Machine-learning estimates, not calculations

MgPd(110) with a ZrSiSe(001) overlayer by estimated r2SCAN+rVV10 => work of separation (WoS) 0.99 J/m^2